Rough figures, taken from calculations and perturbed at random

| Compound | Space group | Case | Theory | Remark | Result |
|---|---|---|---|---|---|
| rutile GeO2 | - | Na_i in charge state +1 | approximate r2SCAN | - | activation energy for migration (along [0 0 1]) 0.04 eV |
| InP | - | Mn in interstitial configuration, q = +2, zinc-blende, unpaired electrons: 5 | approximate r2SCAN | - | kinetic barrier to long-range diffusion (in all three dimensions) 1.17 eV |
| SrTiO3 | I4/mcm | migration of interstitial As, tetragonal, charge +3 | approximate HSE06 | At the highest saddle the closed shell isn't the lowest electronic state | migration energy (in all three dimensions) 1.84 eV |
| Al2O3 | - | Fe_Al with a neighbouring V_Al carrying total charge -3, corundum, unpaired electrons: 5 | approximate r2SCAN | 1 of the search's elastic bands or relaxations gave no result, which could hide a lower path | migration barrier (in all three dimensions) 2.05 eV |
| CaF2 | - | Zr in interstitial configuration in the +4 charge state, fluorite-type | approximate r2SCAN | 2 of the search's elastic bands or relaxations gave no result, which could hide a lower path; In r2SCAN a form with the displaced host atom further from the guest, or the host further rearranged, lies up to 0.8 eV below the lowest compact form; The r2SCAN search in 324 sites also met a path whose top is at only about 2.4 eV; The lowest form's or the saddle's largest moves, in the smaller cell and then in HSE06, add up to over 0.8 Å, so HSE06's value is less sure | migration barrier (in all three dimensions) 2.94 eV |
| CdTe | F-43m | -3 state of Cu_Cd with a neighbouring V_Cd, zinc-blende | approximate r2SCAN | The guest and the vacancy have formal charges of one sign, so they may repel, and be kept together only by the definition | migration barrier (in all three dimensions) 1.07 eV |
| SnO2 | - | vacancy-mediated Zr_Sn (V_Sn partner) with charge -4, rutile | approximate r2SCAN | - | migration barrier (in all three dimensions) 3.6 eV |
| ZrO2 | - | Zn_int in the +2 charge state, tetragonal | approximate r2SCAN | r2SCAN's barrier changed by +0.35 eV from the smaller supercell to the larger, so it may not be converged in the cell's size; With this defect the whole of the smaller supercell can distort from the tetragonal structure, and fall in r2SCAN by 0.3 eV; The lowest form's or the saddle's largest moves, in the smaller cell and then in HSE06, add up to over 0.8 Å, so HSE06's value is less sure | migration barrier (in all three dimensions) 2.61 eV |
| bulk hexagonal BN | - | O substituting N and migrating via a N vacancy in the +2 charge state | approximate HSE06 | The guest and the vacancy have formal charges of one sign, so they may repel, and be kept together only by the definition; At the highest saddle the closed shell isn't the lowest electronic state | hopping barrier for long-range diffusion (within the (0 0 1) plane) 6.64 eV |
| GaSb | F-43m | Pt atom at an interstitial site carrying total charge 0, zinc-blende | approximate r2SCAN | - | activation energy for migration (in all three dimensions) 0.83 eV |
| Ga2O3 | C2/m | interstitially diffusing Cl, q = -1, β-phase | approximate r2SCAN | - | activation energy for migration (along [0 1 0]) 0.16 eV |
| La2O3 | - | Ca_int, q = +2, hexagonal | approximate HSE06 | - | activation energy for migration (within the (0 0 1) plane) 0.88 eV |
| 4H-SiC | - | mobile interstitial Ru in charge state 0 | approximate r2SCAN | - | diffusion barrier (within the (0 0 1) plane) 1.24 eV |
| TaN | P-6m2 | C hopping via vacancies, WC-type, on N's site, paired with a vacancy of N | approximate r2SCAN | - | migration barrier (within the (0 0 1) plane) 4.9 eV |
| wurtzite GaN | - | O_i in charge state 0 | approximate HSE06 | - | rate-limiting migration barrier (within the (0 0 1) plane) 2.09 eV |
| wurtzite AlN | - | Ru interstitial, q = +1, unpaired electrons: 1 | approximate r2SCAN | r2SCAN's barrier changed by +0.38 eV from the smaller supercell to the larger, so it may not be converged in the cell's size; The lowest form's or the saddle's largest moves, in the smaller cell and then in HSE06, add up to over 0.8 Å, so HSE06's value is less sure | activation energy for migration (within the (0 0 1) plane) 1.71 eV |
| Y2O3 | Ia-3 | migration of interstitial Sn, bixbyite, charge +4 | approximate r2SCAN | - | migration barrier (in all three dimensions) 1.96 eV |
| TiSi2 | Fddd | Mn substituting Ti and migrating via a Ti vacancy, C54 | approximate r2SCAN | - | activation energy for migration (along [0 1 1]) 4 eV |
| MgO | Fm-3m | Li_Mg with a neighbouring V_Mg in the -3 charge state, rock-salt | approximate r2SCAN | The guest and the vacancy have formal charges of one sign, so they may repel, and be kept together only by the definition | migration barrier (in all three dimensions) 1.33 eV |
| SiGe | - | Al interstitial, q = +1, ordered zinc-blende | approximate HSE06 | At the highest saddle the closed shell isn't the lowest electronic state; If the spin changes on the way, to 2 unpaired electrons, the barrier in r2SCAN could be as low as 1.22 eV | rate-limiting migration barrier (in all three dimensions) 1.66 eV |
| zinc-blende ZnS | - | substitutional O on the S sublattice diffusing with a S vacancy with charge 0 | approximate HSE06 | - | migration enthalpy (in all three dimensions) 2.76 eV |
| BeO | P63mc | C migration by the vacancy mechanism, wurtzite, on O's site, paired with a vacancy of O, charge 0 | approximate r2SCAN | - | migration barrier (within the (0 0 1) plane) 3.24 eV |
| C | Fd-3m | Fe in interstitial configuration, q = +1, diamond-cubic, unpaired electrons: 1 | approximate HSE06 | - | diffusion barrier (in all three dimensions) 0.85 eV |
| TiO2 | I41/amd | -5 state of Ti-site Al with an adjacent Ti vacancy, anatase | approximate r2SCAN | The guest and the vacancy have formal charges of one sign, so they may repel, and be kept together only by the definition | hopping barrier for long-range diffusion (within the (1 0 -1) plane) 1.92 eV |
| TaC | Fm-3m | vacancy-mediated vanadium diffusion on the Ta sublattice, rock-salt | approximate DFT (r2SCAN) | The lowest form has the vacancy as far from the guest as the definition allows, so they may repel, and be kept together only by the definition | E_mig for 3D diffusion 4.86 eV |
| bixbyite In2O3 | - | mobile interstitial Fe with charge +3, unpaired electrons: 5 | approximate r2SCAN | - | hopping barrier for long-range diffusion (in all three dimensions) 1.51 eV |
| Ag | Fm-3m | H migration by the interstitial mechanism, fcc | approximate r2SCAN | - | migration enthalpy (in all three dimensions) 0.01 eV |
| zinc-blende GaP | - | +1 state of Br interstitial | approximate HSE06 | - | long-range migration barrier (in all three dimensions) 1.33 eV |
| AlAs | - | P_As-V_As pair in charge state +1, zinc-blende | approximate HSE06 | The lowest form's or the saddle's largest moves, in the smaller cell and then in HSE06, add up to over 0.8 Å, so HSE06's value is less sure | energy barrier for diffusion (excluding formation) (in all three dimensions) 2.46 eV |